# Approximate values from a learned model (not first-principles results)

ThRhSb (F-43m, #216)
functional: ML-HSE06 hybrid DFT
predicted VBM–CBM gap: 1.16 eV

YCdScTe4 (Imma)
functional: ML-HSE06 hybrid DFT
predicted VBM–CBM gap: 0.83 eV